Estimates for ideal, clean interfaces

| Formula | Functional | Remark | W_sep [J/m2] |
|---|---|---|---|
| CuZn(110) on TiN(001) (rock salt structure) | ML-predicted r2SCAN+rVV10 | this method has passed no lab check, and failed one on pairs that react | 1.65 |